ML estimates for possibly hypothetical materials:

CdZnTe$_2$ (110) covered by ZrSi$_2$ was studied in ML-r²SCAN, where its interfacial energy equals 0.53 J m-2.
Within ML-r2SCAN with HSE06 band edges, Ge (001) covered by TiN (remark: this method failed a lab check) is found to have a barrier height Φ$_{Bn}$ of 0.71 eV.
Within ML-r2SCAN+rVV10 with HSE06 band edges, Au(001) on MgF2(101) (rutile structure) is found to have a barrier height Φ$_{Bn}$ of 3.82 eV.
NpAsS$_4$ (Cmcm) was studied in ML-r²SCAN, where its electron effective mass m* equals 2.28 mₑ.
the P$\bar{3}$m1 BaMg$_2$P$_2$ (0001)/P$\bar{3}$m1 BaMg$_2$P$_2$ (10$\bar{1}$1) interface was studied in ML-r2SCAN+rVV10 with HSE06 band edges, where its valence band discontinuity ΔE$_v$ (positive if higher in the film) equals 0.09 eV.
Within ML-r2SCAN+rVV10, Cs$_3$TlI$_4$ (R$\bar{3}$m) is found to have an estimated band gap E$_g$ of 3.75 eV.
P6/mmm ScB$_2$ (0001)/P4/nmm Sr$_2$OTe (001) was studied in ML-r2SCAN+rVV10 (remark: this method failed a lab check), where its interfacial work of separation equals 0.91 J m-2.
Lu$_3$InO$_6$ (Cmc2$_1$) was studied in ML-r²SCAN, where its static dielectric constant κ equals 15.7.
Within ML-BEEF-vdW, on RPBE's structures, the Zr$_3$Ga$_2$B (110) surface (P4$_1$32) is found to have a BEEF-vdW adsorption energy of CO of -2.24 eV.
A Ca$_{i}$ center in orthorhombic Ca$_2$Ge was studied in ML-r2SCAN with HSE06 band edges (remark: further charges may be stable), where its transition level ε(+/0) measured from the VBM equals 0.69 eV.
Pm-3m PrCd(110) on P3121 Te(10-10) was studied in ML-r2SCAN+rVV10 (remark: this method failed a lab check), where its interfacial work of separation equals 2.06 J m-2.
Within ML-r2SCAN+rVV10, C$_8$H$_6$Mg$_2$O$_6$S$_3$ (P2$_1$/m) is found to have a formation enthalpy of -0.84 eV atom⁻¹.
Pd3Pb on CdZnTe2(110) was studied in ML-r²SCAN, where its interfacial energy equals 0.50 J m-2.
CaAu$_8$Al$_4$ (I4/mmm) was studied in ML-r²SCAN, where its unscreened plasma frequency equals 5.42 eV.
Fm$\bar{3}$m Li$_2$O (111) covered by P6/mmm YCu$_5$ (10$\bar{1}$0) was studied in ML-r2SCAN+rVV10 with HSE06 band edges (remark: this method failed a lab check), where its barrier height Φ$_{Bn}$ equals 3.00 eV.
K$_4$MgP$_{14}$ (R3) was studied in ML-r²SCAN, where its electron effective mass m* equals 2.05 mₑ.
Within ML-r2SCAN+U, NiSbAsO$_4$ (P2$_1$/m) (remark: without LO-TO splitting) is found to have a highest-frequency Γ mode without LO–TO splitting of 794 cm^-1.
Within ML-r²SCAN, CdZn$_3$S$_4$ (P3m1) is found to have a B$_0$ of 72 GPa.
Mg6ZrNi8Rh2 (Fm-3m) was studied in ML-r²SCAN, where its unscreened plasma frequency ω$_p$ from the r²SCAN functional equals 3.14 eV.
A Se$_{As}$ center in sperrylite (PtAs$_2$) was studied in ML-HSE (remark: further charges may be stable), where its transition level ε(+/0) measured from the VBM equals 0.57 eV.
the RbAsF$_6$ (0001) surface (R$\bar{3}$m) (from the bulk band edges) was studied in ML-HSE, where its ionization energy equals 10.17 eV.
H-terminated diamond (001) covered by VPd$_2$ was studied in ML-r²SCAN, where its interfacial energy equals 1.83 J m-2.
Interstitial Br in AgPbBr3 (R3c) was studied in ML-HSE (remark: further charges may be stable), where its transition level ε(+/0) measured from the VBM equals 0.79 eV.
H14Se9Cl2O7 (I222) was studied in ML-HSE, where its estimated band gap E$_g$ equals 2.50 eV.